Estimates, from a fitted model

Table. ML-estimated melting point [K].
ScI₃ (scandium iodide) is 1000
Ba0.48Sr0.52F2 is 1500
TmV₃O₉ is 1300
ScCd₉S₃BrO₁₉ is 1400
Na₂PdCl₄O₁₂ is 460
SrBBr₅ is 560
tetragonal ZnH₂ (zinc hydride) (P4₂/mnm, #136) is 460
HfFe is 2100
PrV₃Zn₃WO₁₅ is 1400
In2Lu2Pd is 1500
Ta₉Rh₂ is 2400